Machine-learning estimates, not calculations

A pair made of Y at the Ga position and the As self-interstitial in ZB gallium arsenide was studied in ML-predicted DFT-HSE06, where its E$_{bind}$ (energy released on pairing) for Y$_{\mathrm{Ga}}^{0}$ + As$_{\mathrm{i}}^{1+}$ ⇌ (Y$_{\mathrm{Ga}}$-As$_{\mathrm{i}}$)$^{1+}$ equals 0.28 eV.
A pair made of Be at the Ga position and In at the Ga position in zinc-blende gallium phosphide (space group F-43m, cubic) was studied in ML-DFT-HSE06, where its E$_{bind}$ (energy released on pairing) for Fermi energy at the valence band edge equals 0.05 eV.
Be on In's site next to interstitial O in bixbyite In2O3 (space group Ia-3) was studied in estimated DFT-HSE06, where its E$_{bind}$ (energy released on pairing) for Fermi energy at mid-gap equals 1.34 eV.
Within ML-estimated DFT-HSE06, a pair made of C at the Al position and P at the Al position in zinc-blende aluminum arsenide is found to have an E$_{bind}$ (energy released on pairing) for neutral defects of 0.78 eV.
Within ML-DFT-HSE06, a pair made of F at the N position and a N-site vacancy in wurtzite gallium nitride (space group P6$_3$mc, hexagonal) is found to have an E$_{bind}$ (energy released on pairing) for F$_{\mathrm{N}}^{0}$ + V$_{\mathrm{N}}^{0}$ ⇌ (F$_{\mathrm{N}}$-V$_{\mathrm{N}}$)$^{0}$ of 0.84 eV.
A pair made of Sn at the Ge position and Zn at the Si position in zinc-blende SiGe (space group F-43m, cubic) (modeled as an ordered alloy) was studied in ML-estimated DFT-HSE06, where its E$_{bind}$ (energy released on pairing) for Sn$_{\mathrm{Ge}}^{0}$ + Zn$_{\mathrm{Si}}^{0}$ ⇌ (Sn$_{\mathrm{Ge}}$-Zn$_{\mathrm{Si}}$)$^{0}$ equals 0.21 eV.
Bi on C's site next to interstitial O in 4H-SiC (space group P63mc) was studied in ML-DFT-HSE06, where its E$_{bind}$ (energy released on pairing) for neutral defects equals 1.14 eV.
A pair made of Ge at the Si position and an O-on-Si antisite defect in disilicon dinitride oxide (space group Cmc2$_1$, orthorhombic) was studied in ML-estimated DFT-HSE06, where its E$_{bind}$ (energy released on pairing) for Fermi energy at mid-gap equals 0.33 eV.
Within ML-predicted DFT-HSE06, a pair made of Cd at the Si position and F at an interstitial site in zircon-type hafnium silicate is found to have an E$_{bind}$ (energy released on pairing) for Cd$_{\mathrm{Si}}^{1+}$ + F$_{\mathrm{i}}^{1+}$ ⇌ (Cd$_{\mathrm{Si}}$-F$_{\mathrm{i}}$)$^{2+}$ of 0.59 eV.
Within ML-predicted DFT-HSE06, a pair made of Al at the Si position and Sc at the Si position in β-silicon nitride (space group P6$_3$/m, hexagonal) is found to have an E$_{bind}$ (energy released on pairing) for neutral defects of 0.38 eV.
Within surrogate DFT-HSE06, a pair made of As at the Se position and Mo at the Zn position in zinc-blende ZnSe (space group F-43m, cubic) is found to have an E$_{bind}$ (energy released on pairing) for As$_{\mathrm{Se}}^{1-}$ + Mo$_{\mathrm{Zn}}^{1+}$ ⇌ (As$_{\mathrm{Se}}$-Mo$_{\mathrm{Zn}}$)$^{0}$ of 0.85 eV.
A pair made of Ag at the Si position and B at the Si position in α-quartz silica (space group P3$_2$21, trigonal) was studied in ML-predicted DFT-HSE06, where its E$_{bind}$ (energy released on pairing) for Ag$_{\mathrm{Si}}^{0}$ + B$_{\mathrm{Si}}^{0}$ ⇌ (Ag$_{\mathrm{Si}}$-B$_{\mathrm{Si}}$)$^{0}$ equals 1.63 eV.
Ge on In's site next to Si on P's site in zinc-blende InP (space group F-43m) was studied in surrogate DFT-HSE06, where its E$_{bind}$ (energy released on pairing) for Fermi energy at the conduction band edge equals 0.7 eV.
Within ML-predicted DFT-HSE06, S on O's site next to Sr on Ga's site in beta-Ga2O3 (space group C2/m) is found to have an E$_{bind}$ (energy released on pairing) for S$_{\mathrm{O}}^{0}$ + Sr$_{\mathrm{Ga}}^{1-}$ ⇌ (S$_{\mathrm{O}}$-Sr$_{\mathrm{Ga}}$)$^{1-}$ of -0.13 eV.
Within surrogate DFT-HSE06, Ru on Si's site next to a vacancy of Si in diamond cubic Si (space group Fd-3m) is found to have an E$_{bind}$ (energy released on pairing) for Fermi energy at mid-gap of 2.67 eV.
A pair made of Ag at the Al position and an Al-site vacancy in α-alumina was studied in ML-estimated DFT-HSE06, where its E$_{bind}$ (energy released on pairing) for neutral defects equals 1.31 eV.